Ta14Nb7Fe3 (space group R3m, no. 160) was studied in ML-r2SCAN, where its predicted energy gap equals 0.00 eV.

BiAs2S4 (space group P2) was studied in ML-r2SCAN+rVV10, where its predicted energy gap equals 1.46 eV.

Within ML-r2SCAN, YAu2Ge (space group Cmcm, no. 63) is found to have a predicted energy gap of 0.00 eV.

Ba3Sn3Bi4 (space group I-43d, no. 220) was studied in ML-rev-vdW-DF2, where its predicted energy gap equals 0.00 eV.